{"compound": "Hg2In2Bi", "space_group": "P4/mbm", "method": "ML-DFT (r2SCAN)", "imaginary part of the interband dielectric function at 0.75 eV": 100}
{"compound": "Sc3Pd2Ga", "space_group": "P4/mmm", "method": "ML-DFT (r2SCAN)", "imaginary part of the interband dielectric function at 0.75 eV": 31.6}